# Output of a DFT surrogate for materials that may not exist

With ML-HSEsol, we obtain for As3Ga2H3HgTe in #36 (remark: without LO-TO splitting) a highest-frequency Γ mode without LO–TO splitting of 2366 cm^-1.

Calculations on cesium tellurate (Cs2TeO4) in #62 with ML-r²SCAN (remark: without LO-TO splitting) yield a highest-frequency Γ mode without LO–TO splitting of 813 cm^-1.